Task: estimate the ML-r2SCAN meta-GGA result for orthorhombic Au$_{3}$Ag$_{2}$Al intermetallic [Cmmm].
Answer: interband ε2 (1.5 eV) 12